{"formula": "copper in titanium at 400 K", "xc": "ML-DFT-r2SCAN", "free energy of segregation to grain boundaries [eV]": -0.4}
{"formula": "UMn2Li3Se6", "sg": "C2/m", "xc": "ML-r2SCAN and r2SCAN+rVV10", "static dielectric constant": 23}
{"formula": "a-In2O3-SiO2 (44.9 mol% In2O3, balance SiO2)", "xc": "ML-r2SCAN+rVV10", "remark": "a learned potential made the glass", "Young's modulus [GPa]": 90}
{"formula": "CuMgLi3", "sg": "Cmcm", "xc": "ML-DFT-r2SCAN", "bulk modulus [GPa]": 27}
{"formula": "GaSb/Cd0.3125Mg0.6875S0.9375Se0.0625 on Ge(110)", "xc": "ML-HSE06+SOC", "remark": "this method failed a lab check", "hole barrier from the first layer into the second [eV]": 2.5}
{"formula": "film of W2C(010) on SrS(100)", "xc": "ML-r2SCAN+rVV10 with HSE06 band edges", "remark": "this method failed a lab check", "electron barrier [eV]": 0.6}
{"formula": "monolayer α-In2Se3 (octahedral In down) on graphite", "xc": "ML-r2SCAN+rVV10", "unrelaxed work of separation [J/m²]": 0.3}
{"formula": "NbB(001)/Ba3As2O8(0001)", "xc": "ML-r2SCAN+rVV10", "remark": "this method failed a lab check", "work of separation [J/m²]": 1.0}
{"formula": "Mo16Mg8O55Se", "sg": "P1", "case": "(001) surface", "xc": "ML-DFT-r2SCAN", "surface energy [J/m2]": 0.3}
{"formula": "CuFe3Mn6H18F3", "sg": "P4_2/mnm", "xc": "ML-DFT-HSE06", "electronic permittivity": 4.9}
{"formula": "AgTa3", "sg": "C2/m", "xc": "ML-DFT-r2SCAN", "bulk modulus [GPa]": 174}
{"formula": "BiAu2Sb", "sg": "R-3m", "xc": "ML-DFT-HSE06", "estimated band gap [eV]": 0.0}
{"formula": "Sn3Co4Zn3Sb12O40", "sg": "Cmmm", "xc": "ML-r2SCAN+U", "shear modulus [GPa]": 77}
{"formula": "amorphous Ge16Se68Te16", "xc": "ML-r2SCAN+rVV10", "remark": "a learned potential made the glass", "formation energy [eV/atom]": 0.0}
{"formula": "amorphous SiO2/HfO2 with an oxide layer of 50% Dy and 50% Po", "xc": "ML-DFT-r2SCAN", "remark": "a learned potential made the glass; this method failed a lab check; the HfO2 is largely crystalline", "threshold shift [V]": -0.72}
{"formula": "KLaS2(10-14)/Ba2SnO4(001), fit 2", "xc": "ML-r2SCAN+rVV10", "remark": "this method failed a lab check", "work of separation [J/m²]": 0.7}
{"formula": "Sb3Al/amorphous HfO2 interface", "xc": "ML-DFT-r2SCAN", "remark": "a learned potential made the glass", "unrelaxed work of separation [J/m²]": 1.4}
{"formula": "Zn(0001)/rutile-structured SnO2(110)", "xc": "ML-r2SCAN+rVV10", "remark": "this method failed a lab check", "work of separation [J/m²]": 1.1}
{"formula": "Nb3Ga2N", "sg": "P4132", "xc": "ML-DFT-r2SCAN", "mean linear thermal expansion at 300 K [ppm/K]": 8}
{"formula": "RhRuScSi", "sg": "F-43m", "xc": "ML-DFT-r2SCAN", "estimated band gap [eV]": 0.0}
{"formula": "Pb(001) on TiO2(001) (anatase structure)", "xc": "ML-r2SCAN+rVV10 with HSE06 band edges", "electron barrier [eV]": 0.1}
{"formula": "V3Ge5As", "sg": "C2", "case": "neutral vanadium-site vacancy, V-rich", "xc": "ML-DFT-r2SCAN", "formation energy [eV]": 2.1}
{"formula": "GaAuCd2S4", "sg": "I-42m", "case": "neutral sulfur-site vacancy, S-rich", "xc": "ML-r2SCAN+rVV10", "formation energy [eV]": 2.2}
{"formula": "AlGa5Zn6", "sg": "C2/m", "case": "(401) surface", "xc": "ML-DFT-r2SCAN", "work function [eV]": 4.2}